Values estimated by a neural network for possibly hypothetical materials (not first-principles results)

When Si(100) covered by AuGa, with Ti segregation is calculated with ML-r2SCAN with HSE06 band edges (remark: this method failed a lab check), the electron barrier is 0.48 eV.
When 3C-SiC(110) covered by PtTe is calculated with ML-r2SCAN with HSE06 band edges (remark: this method failed a lab check), the electron barrier is 0.57 eV.
When Si(111) covered by AuGa, with Ir segregation is calculated with ML-r2SCAN with HSE06 band edges (remark: this method failed a lab check), the electron barrier is 0.68 eV.
We ran ML-r2SCAN with HSE06 band edges on GaN(10-10) covered by Nb5Te4 (remark: this method failed a lab check) and found that its electron barrier is 0.86 eV.
When TaMoN on GaAs(001) is calculated with ML-r2SCAN with HSE06 band edges (remark: this method failed a lab check), the electron barrier is 0.63 eV.
When CdS(0001) covered by TiB is calculated with ML-r2SCAN with HSE06 band edges (remark: this method failed a lab check), the electron barrier is -0.26 eV.
We ran ML-r2SCAN with HSE06 band edges on Si(111) covered by CuZn (remark: this method failed a lab check) and found that its electron barrier is 0.63 eV.
We ran ML-r2SCAN with HSE06 band edges on CdZnTe2(001) covered by Ca5Ag3 (remark: this method failed a lab check) and found that its electron barrier is -0.04 eV.
We ran ML-r2SCAN with HSE06 band edges on BAs(110) covered by La2Ni3 (remark: this method failed a lab check) and found that its electron barrier is 1.48 eV.
When Nb6C5 on InGaP2(110) is calculated with ML-r2SCAN with HSE06 band edges (remark: this method failed a lab check), the electron barrier is 0.68 eV.
When Ga2AsSb(001) covered by NiAl is calculated with ML-r2SCAN with HSE06 band edges (remark: this method failed a lab check), the electron barrier is 0.09 eV.
When GaN(0001) covered by Ca5Au2 is calculated with ML-r2SCAN with HSE06 band edges (remark: this method failed a lab check), the electron barrier is 0.90 eV.
When Si(111) covered by TiPt3, with Pt segregation is calculated with ML-r2SCAN with HSE06 band edges (remark: this method failed a lab check), the electron barrier is 0.75 eV.
We ran ML-r2SCAN with HSE06 band edges on CdZnTe2(110) covered by TiS (remark: this method failed a lab check) and found that its electron barrier is 0.66 eV.
We ran ML-r2SCAN with HSE06 band edges on H-terminated diamond(100) covered by TiB (remark: this method failed a lab check) and found that its electron barrier is 4.90 eV.
When PtIn2 on Si(111) is calculated with ML-r2SCAN with HSE06 band edges (remark: this method failed a lab check), the electron barrier is 0.74 eV.
We ran ML-r2SCAN with HSE06 band edges on 3C-SiC(100) covered by YAg (remark: this method failed a lab check) and found that its electron barrier is 0.40 eV.
We ran ML-r2SCAN with HSE06 band edges on BeTe(001) covered by TaPd3 (remark: this method failed a lab check) and found that its electron barrier is 1.99 eV.
We ran ML-r2SCAN with HSE06 band edges on PdZn on AlGaAs2(110) (remark: this method failed a lab check) and found that its electron barrier is 0.94 eV.
When HfGe2 on InAlAs2(110) is calculated with ML-r2SCAN with HSE06 band edges (remark: this method failed a lab check), the electron barrier is 0.49 eV.
When SiGe(100) covered by TaCr2 is calculated with ML-r2SCAN with HSE06 band edges (remark: this method failed a lab check), the electron barrier is 0.63 eV.
When Zr3In on InAlAs2(001) is calculated with ML-r2SCAN with HSE06 band edges (remark: this method failed a lab check), the electron barrier is 0.38 eV.
When diamond(100) covered by CaMg2 is calculated with ML-r2SCAN with HSE06 band edges (remark: this method failed a lab check), the electron barrier is 4.38 eV.
When ZnO(0001) covered by MoB is calculated with ML-r2SCAN with HSE06 band edges (remark: this method failed a lab check), the electron barrier is -0.31 eV.
We ran ML-r2SCAN with HSE06 band edges on Ti3Pd5 on 6H-SiC(0001) (remark: this method failed a lab check) and found that its electron barrier is 1.18 eV.
When AlN(0001) covered by Ta3B4 is calculated with ML-r2SCAN with HSE06 band edges (remark: this method failed a lab check), the electron barrier is 2.83 eV.
We ran ML-r2SCAN with HSE06 band edges on CdS(10-10) covered by TiAl2 (remark: this method failed a lab check) and found that its electron barrier is 0.03 eV.
We ran ML-r2SCAN with HSE06 band edges on VIr3 on Si(001), with segregated As (remark: this method failed a lab check) and found that its electron barrier is 0.55 eV.
When PdSb on GaN(10-10) is calculated with ML-r2SCAN with HSE06 band edges (remark: this method failed a lab check), the electron barrier is 1.24 eV.
We ran ML-r2SCAN with HSE06 band edges on Ge(110) covered by YPd3 (remark: this method failed a lab check) and found that its electron barrier is 0.58 eV.
When N-terminated diamond(100) covered by Ti3Ga is calculated with ML-r2SCAN with HSE06 band edges (remark: this method failed a lab check), the electron barrier is 3.46 eV.
We ran ML-r2SCAN with HSE06 band edges on LaIr2 on Ge(111) (remark: this method failed a lab check) and found that its electron barrier is 0.51 eV.